Predictions of a model fitted to DFT for known or invented materials (not simulated directly).

Calculations on the (111) surface plane of BiF₄ (#227) with ML-r2SCAN+rVV10 yield a γ_surf of 0.19 J m⁻².
With ML-HSE06+SOC, we obtain for Al0.5Ga0.5N/In0.25Al0.1875Ga0.5625N on ZnO(0001) (remark: this method failed a lab check) a VBO (Al₀.₅Ga₀.₅N relative to In₀.₂₅Al₀.₁₈₇₅Ga₀.₅₆₂₅N) of -0.30 eV.
Calculations on LaBeZnAgS4 (I41md) with ML-DFT (r2SCAN) yield a formation enthalpy of -1.25 eV/atom.
With ML-hybrid DFT (HSE06), we obtain for Tl₄Ga₁₀Se₄SO₂₄ (#12) an estimated energy band gap of 4.16 eV.
With ML-DFT (r2SCAN), we obtain for the a-SiO₂/a-HfO₂ interface with Pb–V oxide interlayer (cation ratio 75:25) (remark: a learned potential made the glass; this method failed a lab check; the HfO2 is largely crystalline) a ΔVT of -0.756 V.
With ML-r2SCAN+rVV10, we obtain for Gd₂IrHg (#225) a plasma frequency ωp of 4.51 eV.
Calculations on the RhSb–AlGaSb₂(001) interface with ML-DFT (r2SCAN) yield an interfacial energy per unit area (γ_int) of 0.46 J m⁻².
Calculations on the ScPd–6H-SiC(0001̄) interface with ML-DFT (r2SCAN) yield an interfacial energy per unit area (γ_int) of 1.48 J m⁻².
With ML-r2SCAN with HSE06 band edges, we obtain for the ScCo–InGaP₂(110) interface (remark: this method failed a lab check) an Ec − EF at the interface of 0.64 eV.
With ML-DFT (r2SCAN), we obtain for the (110) surface plane of wurtzite-stannite CZSiS (from the bulk band edges) an ionisation energy of 4.95 eV.
With ML-r2SCAN+rVV10, we obtain for LiSm2YTe5 (C2/c) a hole mass of 0.51 m_0.
With ML-r2SCAN+D4, we obtain for GeOBr (#1) a shear modulus of 9.5 GPa.
Calculations on Ag2Mg(CO3)2 (R-3m) (at 300 K) with ML-DFT (r2SCAN) yield a lattice thermal conductivity without isotope scattering of 1.84 W/m-K.
Calculations on Ga–Te–Se glass (54 at.% Ga, 6 at.% Te and 40 at.% Se) with ML-r2SCAN+D3 (remark: a learned potential made the glass) yield an estimated band gap Eg excluding band-tail states of 1.83 eV.
With ML-DFT (r2SCAN), we obtain for Ba₄Sb₂O₉ (#176) an ion-clamped dielectric constant of 3.52.
With ML-DFT (r2SCAN), we obtain for the (112̄4) surface plane of LaHfO (#147) a γ_surf of 1.12 J m⁻².